## orthorhombic Ba3SnIn3 (space group Imm2)
ML-r2SCAN meta-GGA results
elastic stiffness C12: 18 GPa

## tetragonal La4NaN5 (space group I4)
ML-r2SCAN meta-GGA results
elastic stiffness C12: 58 GPa